Estimated by a model fitted to DFT

Compound & Space group & System & Method & Remark & Result \\
\hline
3C-CSi & F-43m & vacancy-mediated In diffusion on the C sublattice, 1- charge state & ML-predicted r²SCAN & - & migration barrier 5.85 eV \\
monoclinic HfO2 & - & Lu–Mn defect pair (Lu_Hf–Mn_Hf) & ML-estimated HSE & - & complex binding energy (Fermi level in the middle of the gap, positive = bound) -0.08 eV \\
C & Fd-3m & H–S defect pair (H_C–S_C) & surrogate HSE & - & complex binding energy ((H_C-S_C) (q = +1) formed from H_C (q = -1) + S_C (q = +2), positive = bound) 4.59 eV \\
β-Ga2O3 & - & Ba–Mo defect pair (Ba_Ga–Mo_Ga) & surrogate HSE & shallow levels aren't counted & acceptor ionization energy (0/−) 3.6 eV \\